Estimated by a model fitted to DFT

o-hafnia [Pca21], Ti-S pair (TiHf–SO) | estimated DFT-HSE06 | binding energy (positive if they attract) (S_O(+2) + Ti_Hf(0) → S_O–Ti_Hf(+2)): 1.01 eV
4H-silicon carbide [P63mc], I-Au pair (IC–AuSi) | surrogate DFT-HSE06 | binding energy (positive if they attract) (Au_Si(-2) + I_C(0) → Au_Si–I_C(-2)): 3.22 eV
gallium nitride, Li-F pair (Li_i–F_i) | ML-estimated DFT-HSE06 | binding energy (positive if they attract) (between neutral defects): 3.43 eV
α-Al2O3 [R-3c], As on O's site next to P on O's site | surrogate DFT-HSE06 | binding energy (positive if they attract) (As_O(0) + P_O(+1) → As_O–P_O(+1)): 2.67 eV
silicon, Cu-Be pair (Cu_i–Be_i) | ML-DFT-HSE06 | binding energy (positive if they attract) (Be_i(0) + Cu_i(0) → Be_i–Cu_i(0)): 0.65 eV